# Learned estimates of DFT results for materials that may not exist (not calculations)

Compound; Symmetry; Theory; Electronic part of the relative permittivity (ε_el)
Mo2SeO3; P3m1, No. 156; ML-HSE06; 9.2